## Sc2SbTe [P4/mmm]
ML-r2SCAN+rVV10 results
DFT+SOC formation energy: -1.2 eV/atom